crystal & space group & case & method & migration barrier [eV] \\
\hline
CuNiCO4 & P212121 & Ni migration by the vacancy mechanism, charge: 2, path: the easiest & ML-HSE06 on a learned potential's paths & 1.09 \\
Au$_{6}$GaSn$_{2}$ & C2/m & Au diffusing interstitially, path: the easiest & ML-r2SCAN on a learned potential's paths & 0.25 \\
SrIr3 & C2/m & Sr migration by the vacancy mechanism, path: the easiest & ML-r2SCAN on a learned potential's paths & 1.18 \\
Ca$_{2}$HfZrAs$_{4}$ & P2/m & Zr vacancy ($\mathrm{Va_{Zr}}$) diffusion, path: the easiest & ML-r2SCAN on a learned potential's paths & 2.55 \\
Y$_{2}$Co$_{2}$Si & C2/c & Co vacancy ($\mathrm{Va_{Co}}$) diffusion, path: the easiest & ML-r2SCAN on a learned potential's paths & 1.38 \\
LiBa$_{2}$GaS$_{4}$ & P2$_{1}$/m & Li vacancy ($\mathrm{Va_{Li}}$) diffusion, ion charge: 1, path: the easiest & ML-HSE06 on a learned potential's paths & 0.87 \\
niobium monotelluride & Fm-3m & Te vacancy ($\mathrm{Va_{Te}}$) diffusion, path: the easiest & ML-r2SCAN on a learned potential's paths & 1.32 \\
C8H16N2O2 & R3m & C migration by the vacancy mechanism, charge: 2, path: the easiest & ML-HSE06 on a learned potential's paths & 1.09 \\